{"compound": "CsAgThSe3", "space_group": "Cmcm", "system": "at 300 K", "method": "ML-r²SCAN+rVV10", "frequency below which phonons contribute 90% of κL [1/cm]": 89}